Estimates only: a machine-learned model predicted what each named method would give, and no value below is a calculation or measurement. Some random noise has been added.

If you need the dopant segregation energy (positive if the dopant prefers the semiconductor interior to every interface site) for the In_Si substitutional defect at the interface of IrO2 on Si(111) (remark: an idealized interface), ML-estimated r2SCAN gives -2.4 eV.
As for a substitutional S atom at the buried interface of Sr5Ge3 (relaxed from COD 8101451)-covered Ge(110) (remark: an idealized interface), the energy of segregation (dopant at the optimal interface site minus dopant in the semiconductor) with ML-estimated r2SCAN comes out at about -5.08 eV.
Using ML-estimated HSE06, we find that the association energy (energy released on pairing, with all species neutral) for the nearest-neighbour pair of an extra Mn atom between lattice sites and the Ba-on-Si substitution in Si (Fd-3m) is 2.6 eV.
ML-estimated r2SCAN puts the bulk-to-interface transfer energy (dopant energy at the best interface site minus that in the semiconductor) for Nb at an interstitial site at the plane of contact between Pt3Sn and Ge(001) (remark: an idealized interface) at -2.6 eV.
ML-estimated r2SCAN predicts the relaxed adhesion energy (work per area to split the interface, minimized over which surface keeps the impurity) for the TiN(001)/HfC(001) (rock salt structure) interface with N at an areal density of 7.0 nm^-2 (remark: not checked against measurements) to be 1.78 J/m2.
For Ir(111) on Si3N4(0001) (α-silicon nitride structure) with B at a coverage of 0.22 ML between them (remark: not checked against measurements), ML-estimated r2SCAN gives the relaxed separation energy per unit area as 2.3 J/m².
When Ga on the Ge sublattice at the interface that Ge(110) forms with Ni3Ge (remark: an idealized interface) is treated with ML-estimated r2SCAN, the bulk-to-interface transfer energy (dopant energy at the best interface site minus that in the semiconductor) is -0.5 eV.
Next is a single Be atom replacing Si at the interface that SiGe(110) forms with NbGe2 (remark: an idealized interface), where ML-estimated r2SCAN puts the segregation energy at -0.87 eV.
Here the relaxed interfacial work of separation for Ni(001) on YF3(111) (β-YF3 structure) with O at an areal density of 1.7 nm^-2 between them (remark: not checked against measurements) is given by ML-estimated r2SCAN as about 0.7 J/m2.
Modelling the first-neighbour pair formed by a substitutional Li atom and the Zr_i defect in silicon with ML-estimated HSE06, one finds that the pair binding energy (energy of the isolated neutral defects minus that of the neutral pair) is 2.65 eV.
The ML-estimated HSE06 data give the total binding energy for a single P2N2V defect in Ge (remark: all defects neutral) as 6.4 eV.
Within ML-estimated HSE06, the binding energy (neutral pair relative to its separate neutral parts, positive if bound) for the Pt-on-Ga substitution and the Sb_As substitutional defect in adjacent positions in the InGaAs2 lattice comes to 0.48 eV.
The ML-estimated HSE06 data give the binding energy (cost of moving the two defects far apart, all species neutral) for Cd occupying one Ge site and the Cd-on-Si substitution side by side in SiGe, ordered as zinc blende (the real alloy is random) as 1.0 eV.
